ML estimates for materials that may not exist

triclinic Ca$_{4}$Hf$_{3}$O$_{12}$Sn (P$\bar{1}$); ML-DFT (r2SCAN) (remark: without LO-TO splitting); highest Γ-point phonon frequency 774 cm^-1
a-(SiO$_{2}$)$_{0.556}$(MgO)$_{0.374}$(Y$_{2}$O$_{3}$)$_{0.07}$; ML-DFT (r2SCAN) (remark: a learned potential made the glass); estimated electronic band gap taking tail states into account 4.5 eV
Al0.625Ga0.375As0.5Sb0.5/In0.625Ga0.375As0.625Sb0.375 on InP(001); ML-HSE06 with spin–orbit coupling (remark: this method failed a lab check); valence band discontinuity ΔE$_{v}$ (positive if higher in Al$_{0.625}$Ga$_{0.375}$As$_{0.5}$Sb$_{0.5}$) -0.4 eV
ML α-In$_{2}$Se$_{3}$ (octahedral In down) on an Ir(111) electrode; ML-r2SCAN+rVV10 with HSE06 band edges (remark: this method failed a lab check); n-type Schottky barrier height -0.3 eV
monoclinic AlBO$_{6}$SiV (C2); ML-r2SCAN+U; bulk modulus K 200 GPa
monoclinic CaMn$_{2}$O$_{4}$S$_{4}$Se$_{2}$ (Pc); ML-hybrid DFT (HSE06); high-frequency relative permittivity 4.5
trigonal CoMnO$_{6}$W (P$\bar{3}$1c), (10$\bar{1}$2) surface; ML-r2SCAN+U+rVV10; ionization potential 6.8 eV
Ho2Te4O11 (P222); ML-hybrid DFT (HSE06) (remark: 4f levels left out); estimated energy gap 4.3 eV
a-(TiO$_{2}$)$_{0.795}$(Ta$_{2}$O$_{5}$)$_{0.205}$; ML-r2SCAN+rVV10 (remark: a learned potential made the glass); volumetric mass density 5.5 g/cc
tetragonal Ag$_{2}$AlInSe$_{4}$ (I$\bar{4}$), $\mathrm{Co_{Al}}$; an ML model of the study of a defect (r2SCAN+rVV10, against HSE06's band edges) (remark: further charges may be stable); defect formation energy E$_{f}$ (E$_{F}$ at midgap, most favorable chemical potentials) 0.5 eV
orthorhombic ordered SnSe$_{0.75}$S$_{0.25}$ (Pmn2$_{1}$); ML-r2SCAN+rVV10; CBM effective mass 0.3 m0
Sr3Te2S (I4/mmm); ML-DFT (r2SCAN); CBM effective mass 0.4 m0
monoclinic Ba$_{2}$HTe$_{9}$V$_{3}$ (P2$_{1}$/m); ML-r2SCAN+U and HSE06; high-frequency relative permittivity 11
monoclinic Ag$_{2}$Se$_{2}$Te (C2/m); ML-r2SCAN+rVV10; estimated energy gap 0.0 eV
cubic Ga$_{3}$Nb$_{5}$Pd$_{4}$ (P$\bar{4}$3m), (1 1 1) surface; ML-DFT (r2SCAN); surface formation energy 1.9 J/m²
Re(0001)/Ta-terminated Ta$_{2}$AlC(0001) (211 MAX type); ML-r2SCAN+rVV10 (remark: this method failed a lab check); work of separation (WoS) 5.8 J/m²
orthorhombic Al$_{5}$NbTh$_{6}$ (Amm2); ML-DFT (r2SCAN); ω$_{p}$ 2.4 eV
Ge$_{2}$As$_{2}$Te$_{5}$(0001) [P$\bar{3}$m1]/BAs(110) [F$\bar{4}$3m] junction; ML-r2SCAN+rVV10 with HSE06 band edges; valence band discontinuity ΔE$_{v}$ (positive if higher in Ge$_{2}$As$_{2}$Te$_{5}$) 0.2 eV
orthorhombic HfN$_{6}$O$_{7}$Si$_{7}$ (Fdd2), (1 0 1) surface; ML-DFT (r2SCAN); surface formation energy 1.9 J/m²
SrHfO$_{3}$/SrZr$_{x}$Hf$_{1-x}$O$_{3}$ (x = 0.5) interface (substrate: KTaO$_{3}$(001)); an ML model of a dielectric-dependent hybrid with spin–orbit coupling (remark: this method failed a lab check); conduction band discontinuity ΔE$_{c}$ (positive if higher in SrZr$_{0.5}$Hf$_{0.5}$O$_{3}$) -0.2 eV
triclinic C$_{10}$H$_{18}$CaO$_{5}$ (P$\bar{1}$); ML-r2SCAN and r2SCAN+rVV10; static k value 3.9
Bi4Te3 (P-3m1); ML-r2SCAN+rVV10; shear modulus G 20 GPa
rhombohedral OScZn (R$\bar{3}$m); ML-DFT-PBEsol; bulk modulus K 98 GPa
triclinic C$_{7}$H$_{14}$Br$_{2}$O$_{4}$ (P$\bar{1}$), $\mathrm{Va_{H}}$; ML-r2SCAN+rVV10 with HSE06 band edges (remark: further charges may be stable); ε(+/0) − E$_{v}$ 1.5 eV